Estimated by a model fitted to DFT

Calculations on Cr(110) on ThO2(111) (fluorite structure) with ML-estimated r2SCAN+rVV10 (remark: this method failed a lab check: a work of adhesion's change between two substrates) yield a work of separation of 1.75 J/m². With ML-estimated r2SCAN+rVV10, we obtain for TiGa3(112) with a Cu2GeTe3(101) overlayer a work of separation of 1.41 J/m². Calculations on Cu3Au(111) on top of LiF(001) with ML-estimated r2SCAN+rVV10 (remark: this method failed a lab check: a work of adhesion's change between two substrates) yield a work of separation of 0.38 J/m². With ML-estimated r2SCAN+rVV10, we obtain for P4/mmm MnGa(001) on I41md TaAs(103) a work of separation of 3.03 J/m².